Formula  Space group  Theory  Incompressibility [GPa]
Ga3Co3Ni3Ge7  P4/nmm  ML-r2SCAN  142
Ca3YO4  P4/mmm  ML-r2SCAN  128
Mn3Cu6NiAs2O18  C2/c  ML-r2SCAN+U  171
Sr2LaSn7Bi2  P-3m1  ML-r2SCAN  42